compound  space group  functional  formation energy [eV/atom]
Mg7ScSiRh7  Cm  ML-PBEsol  -0.54
monoclinic Sb2I2F11  C2, no. 5  ML-r²SCAN+rVV10  -2.05
rhombohedral HfSnSe4  R-3m, no. 166  ML-r²SCAN+rVV10  -0.94
rhombohedral Zr3W3Sb4Te10  R3m, no. 160  ML-r²SCAN+rVV10  -0.38
BaV2O6  C2/m  ML-r²SCAN+rVV10  -2.86
tetragonal Hf2Pd2AlSb  I-42d, no. 122  ML-r2SCAN  -0.77
monoclinic NaAgCeS3  P21/m, no. 11  ML-r2SCAN  -1.41
orthorhombic Ba4As2S  C222, no. 21  ML-r²SCAN+rVV10  -1.64